Estimates for ideal, clean interfaces

Na(110) on B-terminated TaB2(0001) / ML-estimated r2SCAN+rVV10 (remark: this method has passed no lab check, and failed one on pairs that react) / work of separation 1.82 J/m2
film of cubic PtAl(110) on cubic Pt(111) / ML-estimated r2SCAN+rVV10 / work of separation 3.88 J/m2
film of orthorhombic TaNi3(100) on orthorhombic SrCaSn(001) / ML-estimated r2SCAN+rVV10 (remark: this method failed a lab check: work of separation) / work of separation 2.13 J/m2
film of hexagonal ScB2(0001) on cubic TaIr3(111) / ML-estimated r2SCAN+rVV10 / work of separation 6.04 J/m2
film of orthorhombic ZnO2H2(001) on cubic BAs(110) / ML-estimated r2SCAN+rVV10 / work of separation 1.89 J/m2
film of cubic MgPd(110) on rhombohedral KHoS2(0001) / ML-estimated r2SCAN+rVV10 (remark: this method failed a lab check: work of separation) / work of separation 0.3 J/m2
film of cubic LuMg(100) on cubic Co2FeGa(100) / ML-estimated r2SCAN+rVV10 / work of separation 4.07 J/m2
film of cubic Th(100) on cubic ScRh3(100) / ML-estimated r2SCAN+rVV10 / work of separation 4.81 J/m2
Im-3m Ta(110) on F-43m CuBr(111)A / ML-estimated r2SCAN+rVV10 (remark: this method failed a lab check: work of separation) / work of separation 2.05 J/m2
Pm-3m ScF3(110) on Pm-3m PbTiO3(110) / ML-estimated r2SCAN+rVV10 / work of separation 2.04 J/m2
film of monoclinic ZrMo2O8(20-1) on rhombohedral SmSI(0001) / ML-estimated r2SCAN+rVV10 / work of separation 0.28 J/m2
I4/mcm W5Si3(101) on Fm-3m Pt(111) / ML-estimated r2SCAN+rVV10 / work of separation 4.91 J/m2
I41/amd Sn(101) on I4/mmm Pr2O2Te(101) / ML-estimated r2SCAN+rVV10 (remark: this method failed a lab check: work of separation) / work of separation 0.72 J/m2
film of rhombohedral Ba3P2O8(0001) on trigonal GeO2(10-10) / ML-estimated r2SCAN+rVV10 / work of separation 0.67 J/m2
film of monoclinic Ta6S(100) on trigonal SiO2(10-10) / ML-estimated r2SCAN+rVV10 (remark: this method failed a lab check: work of separation) / work of separation 3.03 J/m2
I41md NbP(001) on I-42d CaGeN2(001) / ML-estimated r2SCAN+rVV10 (remark: this method failed a lab check: work of separation) / work of separation 2.8 J/m2